monoclinic Cl4 Ho1 K1(010) surface (No. 13) was studied in ML-r2SCAN+rVV10 (remark: 4f levels left out), where its ionization potential (IP) equals 7.27 eV.
rhombohedral ordered In<sub>1.5</sub>Al<sub>0.5</sub>S<sub>3</sub>(0001) surface (No. 146) was studied in ML-r2SCAN+rVV10, where its ionization potential (IP) equals 7.01 eV.
Within ML-r2SCAN, monoclinic Sc1 Se3 Tl3(10-2) surface (No. 11) is found to have an ionization potential (IP) of 4.35 eV.
trigonal Mg1 O6 Sn1 Te1(0001) surface (No. 150) was studied in ML-r2SCAN+rVV10, where its ionization potential (IP) equals 7.38 eV.